# Properties predicted by machine learning

ML-HSE06+SOC gives the CdSe/CdSSe (Se fraction 0.125) interface, pseudomorphic on InP(110) (remark: this method failed a lab check) a barrier height for electrons going from the first layer to the second layer of 0.1 eV.
ML-HSE06+SOC gives the In0.5625Al0.0625Ga0.375As/Hg0.4375Cd0.0625Mg0.5S0.8125Se0.125Te0.0625 interface, pseudomorphic on InAs0.5P0.5(001) (remark: this method failed a lab check) a barrier height for electrons going from the first layer to the second layer of 0.1 eV.
ML-HSE06+SOC predicts that the In0.1875Al0.125Ga0.6875As0.5P0.5/InGaP (In fraction 0.5625) interface, pseudomorphic on Si(110) (remark: this method failed a lab check) has a barrier height for electrons going from the first layer to the second layer of -0.1 eV.
ML-HSE06+SOC predicts that the SiGe (Ge fraction 0.5)/SiGe (Ge fraction 0.21875) interface, pseudomorphic on GaAs(110) (remark: this method failed a lab check) has a barrier height for electrons going from the first layer to the second layer of -0.2 eV.
ML-HSE06+SOC predicts that In0.5Ga0.5As0.4375P0.5625/Al0.5Ga0.5As on In0.9375Ga0.0625As(110) (remark: this method failed a lab check) has a barrier height for electrons going from the first layer to the second layer of 0.4 eV.
ML-HSE06+SOC predicts that Mg0.25Zn0.75O/In0.375Al0.1875Ga0.4375N on Mg0.25Zn0.75O(0001) (remark: this method failed a lab check) has a barrier height for electrons going from the first layer to the second layer of -0.7 eV.
ML-HSE06+SOC predicts that the Al0.8125Ga0.1875As0.9375P0.0625/Al0.1875Ga0.8125As0.75P0.25 interface, pseudomorphic on GaAs(001) (remark: this method failed a lab check) has a barrier height for electrons going from the first layer to the second layer of 0.1 eV.
ML-HSE06+SOC predicts that Zn0.25Mg0.75S0.4375Te0.5625/InAs0.875P0.125 on InP(110) (remark: this method failed a lab check) has a barrier height for electrons going from the first layer to the second layer of -1.2 eV.